Neural-network predictions for materials that may not exist

[ML-r2SCAN+rVV10 on a learned potential's paths] Hf2CoCu (P2_1/m), vacancy-mediated hafnium self-diffusion, path: the easiest: diffusion energy barrier = 1.25 eV
[ML-HSE06 on a learned potential's paths] MgGeO3 (magnesium metagermanate) (R-3), vacancy-mediated oxygen self-diffusion, ion charge: -2, path: the easiest: diffusion energy barrier = 1.18 eV
[ML-HSE06 on a learned potential's paths] PdRe2O8 (P-4), O migration by the vacancy mechanism, charge: -2, path: the easiest: diffusion energy barrier = 0.87 eV
[ML-HSE06 on a learned potential's paths] CdInPS (R3m), Cd migration by the vacancy mechanism, charge: 2, path: the easiest: diffusion energy barrier = 1.04 eV
[ML-r2SCAN on a learned potential's paths] Ti8CSi7 (P-1), vacancy-mediated silicon self-diffusion, path: the easiest: diffusion energy barrier = 0.92 eV
[ML-HSE06 on a learned potential's paths] pyroxene CaMnGe2O6, vacancy-mediated oxygen self-diffusion, ion charge: -2, path: the easiest: diffusion energy barrier = 0.77 eV
[ML-HSE06 on a learned potential's paths] K2RuONCl5 (Pnma), K migration by the vacancy mechanism, charge: 1, path: the easiest: diffusion energy barrier = 0.48 eV
[ML-r2SCAN on a learned potential's paths] Ni5C3 (P63/mcm), Ni migration by the vacancy mechanism, path: the easiest: diffusion energy barrier = 1.12 eV
[ML-HSE06 on a learned potential's paths] La2Si2O7 (P-1), La migration by the vacancy mechanism, charge: 3, path: the easiest: diffusion energy barrier = 2.87 eV
[ML-r2SCAN on a learned potential's paths] TiGe (Pnma), vacancy-mediated germanium self-diffusion, path: the easiest: diffusion energy barrier = 0.61 eV
[ML-HSE06 on a learned potential's paths] Cd2ZrTiO6 (I4mm), Cd migration by the interstitial mechanism, charge: 2, path: the easiest: diffusion energy barrier = 0.29 eV
[ML-r2SCAN on a learned potential's paths] Ti2Al6Si (C2/m), vacancy-mediated silicon self-diffusion, path: the easiest: diffusion energy barrier = 1.33 eV
[ML-HSE06 on a learned potential's paths] Sr2VS4 (P21/m), Sr migration by the vacancy mechanism, charge: 1, path: the easiest: diffusion energy barrier = 0.75 eV
[ML-r2SCAN on a learned potential's paths] Ba3Si5 (Cmcm), vacancy-mediated barium self-diffusion, path: the easiest: diffusion energy barrier = 1.05 eV
[ML-HSE06 on a learned potential's paths] CsAlSe2 (P6_3/mmc), diffusion of interstitial selenium, path: the easiest: diffusion energy barrier = 0.42 eV
[ML-HSE06 on a learned potential's paths] PbS (lead sulphide) (Pbcm), vacancy-mediated lead self-diffusion, ion charge: 2, path: the easiest: diffusion energy barrier = 0.87 eV
[ML-r2SCAN on a learned potential's paths] Zn2V2O7 (zinc pyrovanadate) (C2/c), vacancy-mediated zinc self-diffusion, ion charge: 2, path: the easiest: diffusion energy barrier = 0.90 eV
[ML-r2SCAN on a learned potential's paths] Ti7CrN8 (Fm-3m), vacancy-mediated nitrogen self-diffusion, path: the easiest: diffusion energy barrier = 3.63 eV
[ML-r2SCAN on a learned potential's paths] Mg5(PO4)3F (P63/m), Mg migration by the vacancy mechanism, charge: 2, path: the easiest: diffusion energy barrier = 1.37 eV
[ML-r2SCAN on a learned potential's paths] Ca2Zn3Ge (Fmmm), diffusion of interstitial germanium, path: the easiest: diffusion energy barrier = 0.65 eV
[ML-r2SCAN on a learned potential's paths] Ta5Mn4Ru (P4/mmm), vacancy-mediated tantalum self-diffusion, path: the easiest: diffusion energy barrier = 2.18 eV
[ML-r2SCAN on a learned potential's paths] CaHgAg (P6_3mc), diffusion of interstitial calcium, path: the easiest: diffusion energy barrier = 0.39 eV
[ML-r2SCAN on a learned potential's paths] La8Hf3BN10 (P-1), vacancy-mediated nitrogen self-diffusion, path: the easiest: diffusion energy barrier = 2.52 eV
[ML-r2SCAN+rVV10 on a learned potential's paths] KPb6O3NH2Cl2 (P-1), diffusion of interstitial potassium, ion charge: 1, path: the easiest: diffusion energy barrier = 0.33 eV